Properties predicted by machine learning for known or invented materials (not simulated directly).

compound & space group & case & theory & work function φ [eV] \\
\hline
Mg6Ag2PN (111) surface & No. 225 & - & ML-DFT-r2SCAN & 4.10 \\
CuGe5 & R-3c & (11-20) surface & ML-DFT-r2SCAN & 4.66 \\